# Estimates from a network trained on simulations for known or invented materials (not first-principles results)

| Formula | Functional | Remark | Separation work [J/m²] |
|---|---|---|---|
| cubic TaN(100) on a cubic Cs2PbCl6(110) substrate | ML-r²SCAN+rVV10 | this method failed a lab check | 1.77 |
| double perovskite Ca3WO6(001) on a cubic InP(111)A substrate, fit 3 | ML-r²SCAN+rVV10 | this method failed a lab check | 1.27 |
| Pnma PtSi(011) on I-42d SiO2(100), fit 3 | ML-r²SCAN+rVV10 | this method failed a lab check | 2.15 |
| R-3c Al2O3(01-12) on P4/nmm LaSF(001) | ML-r²SCAN+rVV10 | this method failed a lab check | 0.92 |
| rhombohedral Y2C(0001) on a zircon-type NbBO4(110) substrate | ML-r²SCAN+rVV10 | this method failed a lab check | 2.95 |
| trigonal SrMg2Sb2(0001) on a cubic ThN(111) substrate | ML-r²SCAN+rVV10 | this method failed a lab check | 1.78 |
| bcc Mo(100) on a rhombohedral LiCoO2(10-14) substrate | ML-r²SCAN+rVV10 | this method failed a lab check | 3.37 |
| cubic HfPdSn(110) on a cubic YSe(100) substrate | ML-r²SCAN+rVV10 | this method failed a lab check | 1.79 |
| P4/nmm LaSF(001) on P63/mmc MnSb(10-10), fit 2 | ML-r²SCAN+rVV10 | this method failed a lab check | 0.44 |
| cubic K2SiF6(111) on an orthorhombic HfTe5(010) substrate | ML-r²SCAN+rVV10 | this method failed a lab check | 0.17 |
| MAX-phase Ti2AlN(0001) on a hexagonal BaNiO3(11-20) substrate | ML-r²SCAN+rVV10 | this method failed a lab check | 6.15 |
| cubic CrN(100) on a tetragonal MgF2(101) substrate | ML-r²SCAN+rVV10 | this method failed a lab check | 1.18 |
| tetragonal HfSiS(001) on a tetragonal Ba2HfS4(001) substrate | ML-r²SCAN+rVV10 | this method failed a lab check | 0.40 |
| P42/mnm MgF2(110) on R-3m NiCl2(0001) | ML-r²SCAN+rVV10 | this method failed a lab check | 0.22 |
| cubic Ca3SnO(110) on a palmierite-type Ba3V2O8(01-12) substrate | ML-r²SCAN+rVV10 | this method failed a lab check | 0.89 |
| fcc Pd(111) on a palmierite-type Sr3V2O8(0001) substrate | ML-r²SCAN+rVV10 | this method failed a lab check | 0.83 |
| P4/nmm HfSiS(001) on Cmc21 HfGeTe4(010) | ML-r²SCAN+rVV10 | this method failed a lab check | 0.23 |
| SiO2(100) (I-42d) on a SiO2(100) (P41212) substrate | ML-r²SCAN+rVV10 | this method failed a lab check | 3.78 |
| orthorhombic KAuO2(010) on an orthorhombic InGaN2(010) [wurtzite (10-10)] substrate | ML-r²SCAN+rVV10 | this method failed a lab check | 0.60 |
| cubic NaBr(100) on a fcc Au(100) substrate | ML-r²SCAN+rVV10 | this method failed a lab check | 0.56 |
| layered antiperovskite Na4OI2(001) on a rhombohedral Bi2Te3(0001) substrate | ML-r²SCAN+rVV10 | this method failed a lab check | 0.21 |
| trigonal HfTe2(0001) on a tetragonal Bi2OS2(001) substrate | ML-r²SCAN+rVV10 | this method failed a lab check | 0.34 |
| anti-ThCr2Si2-type Gd2BiO2(001) on a rhombohedral RbErS2(10-14) substrate, fit 3 | ML-r²SCAN+rVV10 | this method failed a lab check | 0.97 |
| Pnnm FeAs2(001) on I23 Bi12SiO20(100) | ML-r²SCAN+rVV10 | this method failed a lab check | 1.31 |
| tetragonal BaO2(001) on a trigonal CaCd2As2(0001) substrate | ML-r²SCAN+rVV10 | this method failed a lab check | 0.59 |
| rhombohedral AlF3(01-12) on a cubic RbCaF3(100) substrate | ML-r²SCAN+rVV10 | this method failed a lab check | 0.76 |
| orthorhombic Y3TaO7(010) on a tetragonal SrO2(001) substrate | ML-r²SCAN+rVV10 | this method failed a lab check | 0.81 |
| orthorhombic MgTi2O5(001) on a rhombohedral KLaTe2(10-14) substrate | ML-r²SCAN+rVV10 | this method failed a lab check | 0.71 |
| cubic TiIr3(100) on a cubic BaSe(100) substrate | ML-r²SCAN+rVV10 | this method failed a lab check | 1.51 |
| orthorhombic Pb3O4(100) on a palmierite-type Ba3P2O8(0001) substrate | ML-r²SCAN+rVV10 | this method failed a lab check | 0.40 |
| half-Heusler YPtSb(110) on a cubic Bi4Si3O12(110) substrate | ML-r²SCAN+rVV10 | this method failed a lab check | 1.45 |
| P4mm BaTiO3(110) on Pnma Sr3SiO(100) | ML-r²SCAN+rVV10 | this method failed a lab check | 1.10 |